Learned estimates of DFT results (not calculations):

[ML-r2SCAN] UMoB4(001) [Pbam]: workfunction = 3.81 eV
[ML-r2SCAN] Mn5Co [Cmmm] (remark: without LO-TO splitting): highest phonon wavenumber at q = 0 (without LO–TO splitting) = 258 cm⁻¹
[ML-r2SCAN] LaHfP4 [Amm2]: estimated band gap E_g = 0.00 eV
[ML-HSE06+SOC] GaAs0.3125P0.6875/InP on InAs0.625P0.375(001) (remark: this method failed a lab check): conduction band offset E_c(InP) − E_c(GaAs0.3125P0.6875) = 0.04 eV
[ML-HSE06] SiO3 [P-42_1m], F incorporated on the O sublattice (remark: further charges may be stable): ε(0/+) − E_v = 1.76 eV
[ML-HSE06] BaDy2CoO5 [P-1] (remark: 4f levels left out): estimated band gap E_g = 3.69 eV
[ML-r2SCAN+rVV10] SrBi2S4 [Cc]: hole effective mass m_p* = 1.17 m_e
[ML-PBEsol] Hf3Sn4 [C2/m]: B_0 = 102 GPa
[ML-r2SCAN+rVV10] Au2O(SeO3)2 [C2221]: electron effective mass = 1.38 m_e
[ML-r2SCAN] EuDyCuS3(001) [Pnma] (remark: 4f levels left out): ionization potential = 2.76 eV
[ML-HSE06] AgNiZnSnS4 [I-4], Ag vacancy (remark: further charges may be stable): ε(-/0) − E_v = 0.11 eV
[ML-HSE06] SnAl2Se4 [P4/nnc]: estimated band gap E_g = 2.21 eV
[ML-r2SCAN] bcc Rh, dilute solid solution of tellurium: enthalpy of solution from the pure element = 0.34 eV
[an ML model of a dielectric-dependent hybrid+SOC] LaGaO3/PbGeO3 on NdScO3(001) (remark: this method failed a lab check): valence band offset E_v(LaGaO3) − E_v(PbGeO3) = -0.88 eV
[ML-r2SCAN+rVV10] In2TeSe2(110) [I4_1md]: surface energy σ = 0.48 J m⁻²
[ML-r2SCAN] La5Au(111) [P4/mmm]: workfunction = 2.97 eV
[ML-r2SCAN] Ni-B-Mo glass (35 at.% B and 12 at.% Mo, balance Ni) (remark: a learned potential made the glass): formation energy = -0.12 eV per atom
[ML-r2SCAN] ZnSiP2 [P-4m2], (001) surface: surface energy σ = 0.96 J m⁻²
[ML-r2SCAN and r2SCAN+rVV10] Fr2SnTeS2 [C2/m]: optical permittivity ε_opt = 4.03
[ML-r2SCAN+U] Ca3Ta2BeCo2O12 [P2_1], for T = 300 K: k_L (no isotope scattering) = 6.1 W/(m·K)
[ML-r2SCAN with HSE06's shift] amorphous ZrLaMgHfON (13.3 at.% Zr, 12.2 at.% La, 9.4 at.% Mg, 4.3 at.% Hf, 56.5 at.% O and 4.3 at.% N) (remark: a learned potential made the glass; this method failed a lab check): estimated Tauc bandgap E_g = 4.25 eV
[ML-r2SCAN+rVV10] I4/m Nb4N5(001) on top of R-3c Al2O3(01-12) (remark: this method failed a lab check): work of separation = 1.82 J m⁻²
[ML-r2SCAN] Ca6IrPd2 [Pnnm], (101) surface: r²SCAN ΔE_ads(N) = -0.77 eV
[ML-HSE06 with spin-orbit coupling] AgCuSb2Se4 [P2_1/c]: estimated band gap E_g = 1.18 eV